Q: What does ML-r²SCAN give for Ce2 Ni2 Sc1 (space group P4/mbm)?
A: The elastic stiffness C11 is 92 GPa.

Q: What does ML-r²SCAN give for Tl4Nb2S11 (space group C2) (at 300 K)?
A: The median mean free path of heat carriers is 4.5 nm.

Q: What does ML-r²SCAN give for Hg4 O13 Pa3 Zr1 (space group R3m)?
A: The absorption cross section per unit volume of a small sphere in water from 700 to 1350 nm is 2.03 μm²/μm³.

Q: What does ML-r²SCAN give for Ba2LaB18 (space group P4/mmm)?
A: The T_lum (film thickness 10 nm) is 68.1 %.